A fitted model's guesses

Calculations on Ag8GeS6 (Pna2_1) (evaluated at temperature T = 300 K) with ML-r2SCAN+rVV10 yield a lattice contribution to thermal conductivity in the isotopically pure limit of 0.29 W m-1 K-1.